Sr5Zn4Pt [P4/mmm, #123] by ML-DFT (r2SCAN) -> density ρ 5.2 g/cc
LaSc2ZnCo [Pm, #6] by ML-DFT (r2SCAN) -> color coordinate L* 79